Approximate values from a learned model for real and hypothetical materials (not simulated directly):

Within ML-r²SCAN, quasi-harmonic to first order, cubic NiRh2O4 is found to have a mean linear thermal expansion at 300 K by r2SCAN of 5.0 10⁻⁶/K.
LiCuZnSnP4 (space group No. 82) was studied in ML-r²SCAN+rVV10, quasi-harmonic to first order, where its mean linear thermal expansion at 300 K by r2SCAN equals 9.1 10⁻⁶/K.
LaRhGe (space group No. 189) was studied in ML-r2SCAN meta-GGA, where its mean linear thermal expansion at 300 K equals 13.0 ppm/K.
In9Ge3Au28 (space group No. 229) was studied in ML-r2SCAN meta-GGA, where its mean linear thermal expansion at 300 K equals 19.1 ppm/K.